ML estimates for possibly hypothetical materials (not calculations).

1. amorphous Bi0.93B0.07O1.072N0.285: ML-r2SCAN+rVV10 (remark: a learned potential made the glass) ⟨CN_cation⟩ 4.8
2. Ba5Bi2O10 [Cc]: ML-r2SCAN+U shifted to the HSE06 gap ideal solar cell efficiency for a 0.5 μm thick absorber with direct absorption only 4 %
3. H21Li2Lu3MgTi3 [P2/m, No. 10]: ML-r2SCAN+rVV10 tensile modulus 123 GPa
4. In2La6Nb4Si3Zr3 [Imm2, No. 44]: ML-r²SCAN crystal binding energy relative to isolated atoms 5.2 eV/atom
5. TiMoF8 [Cmmm]: ML-r2SCAN+U shifted to the HSE06 gap direct absorption edge (α = 10 μm⁻¹) 4.4 eV
6. Fe8O18Ti3 [C2/m, No. 12]: ML-r2SCAN+U+rVV10 energy gain of the FM state over the most stable alternative spin configuration -221 meV per magnetic atom
7. TiPdC [Pmmn]: ML-r²SCAN small-sphere absorption in water over the 400–700 nm range 12 μm²/μm³
8. Ag5Ca4Zn2 [P2/m, No. 10]: ML-r²SCAN L* 87